Machine-learning estimates, not calculations

[surrogate r²SCAN+rVV10] hexagonal Nb5N6(0001) grown on rhombohedral Bi3Se4(0001): W_sep = 1.8 J/m2
[surrogate r²SCAN+rVV10] cubic ZrRh3(100) grown on CsCl-type TbZn(100): W_sep = 4.53 J/m2
[surrogate r²SCAN+rVV10] tetragonal V5Si3(100) grown on trirutile MgTa2O6(100) (remark: this method failed a lab check: work of separation): W_sep = 2.16 J/m2
[surrogate r²SCAN+rVV10] tetragonal TaAs(103) grown on cubic SrTe(100) (remark: this method failed a lab check: work of separation): W_sep = 0.46 J/m2